Surrogate-model predictions

## Ni(001) deposited on LiCl(001)
ML-estimated r2SCAN+rVV10 results
remark: this method failed a lab check: a work of adhesion's change between two substrates
separation work: 0.6 J m-2

## film of BaZnO₂(01-12) on TlBr(110)
ML-estimated r2SCAN+rVV10 results
ideal work of separation (W_sep): 0.8 J m-2

## film of Hf(10-11) on WP₂(010)
ML-estimated r2SCAN+rVV10 results
ideal work of separation (W_sep): 3.8 J m-2

## film of Nb₂AlC(0001) on Rb₂P₃(001)
ML-estimated r2SCAN+rVV10 results
remark: this method failed a lab check: work of separation
ideal work of separation (W_sep): 0.5 J m-2

## film of InBi(001) on BiOI(001)
ML-estimated r2SCAN+rVV10 results
remark: this method failed a lab check: work of separation
ideal work of separation (W_sep): 0.2 J m-2

## film of HfSi(110) on ScNbO₄(110)
ML-estimated r2SCAN+rVV10 results
remark: this method failed a lab check: work of separation
ideal work of separation (W_sep): 1.6 J m-2

## film of Cu(111) on ScRh₃(111)
ML-estimated r2SCAN+rVV10 results
ideal work of separation (W_sep): 3.6 J m-2

## film of CaAg(001) on NbP(101)
ML-estimated r2SCAN+rVV10 results
ideal work of separation (W_sep): 2.3 J m-2

## film of WB₂(0001) on TaC(100)
ML-estimated r2SCAN+rVV10 results
ideal work of separation (W_sep): 4.3 J m-2

## film of ZrB₂(0001) on CuInS₂(101)
ML-estimated r2SCAN+rVV10 results
remark: this method failed a lab check: work of separation
ideal work of separation (W_sep): 3.3 J m-2

## Pnma SrIn2O4(100) on F-43m BAs(111)B
ML-estimated r2SCAN+rVV10 results
ideal work of separation (W_sep): 2.1 J m-2

## film of Cu₂MgSiSe₄(010) on Ca₄As₂O(101)
ML-estimated r2SCAN+rVV10 results
ideal work of separation (W_sep): 0.9 J m-2

## film of PtGe₂(010) on CuInS₂(110)
ML-estimated r2SCAN+rVV10 results
remark: this method failed a lab check: work of separation
ideal work of separation (W_sep): 1.3 J m-2

## I-4 ZnIn2Te4(001) on I-42d AgGaSe2(101)
ML-estimated r2SCAN+rVV10 results
ideal work of separation (W_sep): 0.6 J m-2

## film of YPd₃(100) on Ba₃MgNb₂O₉(01-11)
ML-estimated r2SCAN+rVV10 results
remark: this method failed a lab check: work of separation
ideal work of separation (W_sep): 2.5 J m-2

## P4/mmm TaRu(101) on P63/mmc MoTe2(0001)
ML-estimated r2SCAN+rVV10 results
remark: this method failed a lab check: work of separation
ideal work of separation (W_sep): 1.3 J m-2